Estimated by a model fitted to DFT

SiO2 (space group P3221), Te migration by the interstitial mechanism, α-quartz, charge -2 by ML-predicted r2SCAN -> activation energy for migration 0.6 eV
Al2O3 (space group C2/m), interstitial Mg diffusion, θ-phase, charge 0 by estimated HSE06 -> migration enthalpy 0.76 eV
HfO2 (space group Pca21), strontium in place of one hafnium atom paired with a Li_i interstitial by ML-estimated HSE06 -> binding energy for E_F pinned at the conduction band's bottom 0.21 eV
bixbyite In2O3 (space group Ia-3), nearest-neighbour pair of substitutional Si on the In site and the C-on-In substitution by ML-HSE06 (remark: shallow levels aren't counted) -> thermodynamic charge transition level (+3/+2) from the valence band 0.43 eV